Calculated results with some random noise added

compound	symmetry	system	theory	remark	result
cubic diamond (carbon)	-	complex of a S substitutional and an O substitutional	approximate HSE06	O_C–S_C(0) has rearranged away from the named sites; O_C–S_C(-1) has rearranged away from the named sites	(0/-) thermodynamic transition level above the valence band edge 4.23 eV
α-aluminum(III) oxide	-	complex of an Al vacancy and Ga substituting for Al	approximate HSE06	Ga_Al–v_Al(+3) can rearrange into a lower defect; Ga_Al–v_Al(+2) can rearrange into a lower defect; Ga_Al–v_Al can rearrange into a lower defect	(3+/2+) thermodynamic transition level above the valence band edge -0.01 eV
MgO	Fm-3m	F on O's site next to a vacancy of Mg	approximate HSE06	-	(0/-) thermodynamic transition level above the valence band edge 1.28 eV
beta-gallium sesquioxide	No. 12	complex of an O vacancy and Be substituting for Ga	approximate HSE06	-	(+/-) thermodynamic transition level above the valence band edge 3.59 eV
AlN (aluminium nitride)	-	complex of Hf substituting for Al and Ge substituting for Al	approximate HSE06	-	(0/-) thermodynamic transition level above the valence band edge 4.28 eV
cubic scandium sesquioxide	-	complex of Mg substituting for Sc and F substituting for O	approximate HSE06	a level of F_O–Mg_Sc(-2) may be missing	(0/2-) thermodynamic transition level above the valence band edge 5.72 eV
AlAs (aluminium arsenide)	-	complex of H in an interstitial position and an As vacancy	approximate HSE06	-	(0/-) thermodynamic transition level above the valence band edge 1.98 eV
GaP (gallium monophosphide)	-	complex of Zn substituting for Ga and Zn substituting for Ga	approximate HSE06	-	(0/-) thermodynamic transition level above the valence band edge 0.36 eV
tetragonal rutile tin(IV) oxide	-	complex of N substituting for O and Al substituting for Sn	approximate HSE06	Al_Sn–N_O(+3) has rearranged away from the named sites	(4+/3+) thermodynamic transition level above the valence band edge 0.8 eV
baddeleyite (zirconium(IV) oxide)	-	complex of Y substituting for Zr and Mg substituting for Zr	approximate HSE06	-	(-/3-) thermodynamic transition level above the valence band edge 1.83 eV
4H-carborundum	-	complex of the C self-interstitial and B substituting for Si	approximate HSE06	-	(0/-) thermodynamic transition level above the valence band edge 2.32 eV
GaAs (gallium monoarsenide)	-	complex of an As vacancy and Si substituting for Ga	approximate HSE06	Si_Ga–v_As can rearrange into a lower defect	(2+/0) thermodynamic transition level above the valence band edge 0.88 eV
InGaZnO<sub>4</sub> (indium gallium zinc oxide)	No. 10	complex of H in an interstitial position and Al substituting for Zn, alloy with ordered site occupancy	approximate HSE06	at or just beyond a band edge in HSE06	(2+/0) thermodynamic transition level above the valence band edge 3.73 eV